Surrogate-model predictions

I4/mmm La2BiO2(101) on I4/mcm Ta2Si(101) by ML-estimated r2SCAN+rVV10 → work of separation per unit area 1.88 J m-2
HfH2(101)/TlInTe2(211) by ML-estimated r2SCAN+rVV10 (remark: this method failed a lab check: work of separation) → work of separation per unit area 0.99 J m-2
CaH2(001)/GeS(100) by ML-estimated r2SCAN+rVV10 → work of separation per unit area 0.53 J m-2
Fm-3m Ca(111) on P63/mcm Sc5Si3(0001) by ML-estimated r2SCAN+rVV10 → work of separation per unit area 1.68 J m-2
BaNb4O6(001)/As2Se3(010) by ML-estimated r2SCAN+rVV10 (remark: this method failed a lab check: work of separation) → work of separation per unit area 0.72 J m-2
P-6m2 MoC(10-10) on Cmcm TiSi2(010) by ML-estimated r2SCAN+rVV10 → work of separation per unit area 4.25 J m-2
NbSe2(0001)/LuPd(110) by ML-estimated r2SCAN+rVV10 → work of separation per unit area 2.18 J m-2
TiAl(001)/NaBiO3(0001) by ML-estimated r2SCAN+rVV10 (remark: this method failed a lab check: work of separation) → work of separation per unit area 7.97 J m-2
Cmcm ScGe(001) on Ibam SiSe2(100) by ML-estimated r2SCAN+rVV10 (remark: this method failed a lab check: work of separation) → work of separation per unit area 0.39 J m-2
P42/mnm MgF2(101) on Fddd Sc2Te3(001) by ML-estimated r2SCAN+rVV10 → work of separation per unit area 0.55 J m-2
Yb(100)/CrB(111) by ML-estimated r2SCAN+rVV10 → work of separation per unit area 2.64 J m-2
CrB(021)/Nb3B2(110) by ML-estimated r2SCAN+rVV10 → work of separation per unit area 6.33 J m-2